Estimates for ideal, clean interfaces

crystal & theory & remark & work of separation [J/m²] \\
\hline
rhombohedral bismuth (01-12) on cubic scandium trialuminide (100) & estimated r²SCAN+rVV10 & - & 1.46 \\
P63/mmc Cr2AlC(0001) on Pm-3m CoAl(100) & estimated r²SCAN+rVV10 & - & 5.87 \\
cubic V3Sn (100) on face-centered cubic platinum (110) & estimated r²SCAN+rVV10 & - & 5.38 \\
orthorhombic niobium monoboride (001) on monoclinic arsenic trisulfide (010) & estimated r²SCAN+rVV10 & this method failed a lab check: work of separation & 2.38 \\
Pm-3m HoRh(110) on P4mm PbTiO3(210) & estimated r²SCAN+rVV10 & this method failed a lab check: work of separation & 2.43 \\
hexagonal hafnium diboride (11-20) on tetragonal Ir3Si (001) & estimated r²SCAN+rVV10 & - & 5.11 \\
C11b TaNi2 (001) on tetragonal copper indium sulfide (110) & estimated r²SCAN+rVV10 & this method failed a lab check: work of separation & 2.32 \\
hexagonal tungsten carbide (10-10) on rhombohedral molybdenum disulfide (0001) & estimated r²SCAN+rVV10 & this method failed a lab check: work of separation & 0.49 \\
P-3m1 BaMg2As2(0001) on Pm-3m CsPbCl3(100) & estimated r²SCAN+rVV10 & - & 0.74 \\
β-Ta2N (11-2-1) on D8m pentatungsten trisilicide (101) & estimated r²SCAN+rVV10 & - & 4.72 \\
Cmcm TaB(010) on Pmn21 Cu2MgSiS4(110) & estimated r²SCAN+rVV10 & this method failed a lab check: work of separation & 2.14 \\
cubic TiW (110) [bcc (110)] on chalcopyrite silver indium telluride (110) & estimated r²SCAN+rVV10 & this method failed a lab check: work of separation & 2.3 \\
hexagonal ruthenium (10-11) on tetragonal molybdenum dioxide (101) & estimated r²SCAN+rVV10 & - & 3.16 \\
hexagonal zinc (0001) on rhombohedral KErS2 (0001) & estimated r²SCAN+rVV10 & this method failed a lab check: work of separation & 0.3 \\
ζ-Fe2N-type ditungsten carbide (010) on hexagonal PtSb (10-10) & estimated r²SCAN+rVV10 & - & 2.55 \\
rhombohedral boron subarsenide (10-11) on cubic zinc gallate (110) & estimated r²SCAN+rVV10 & - & 1.99 \\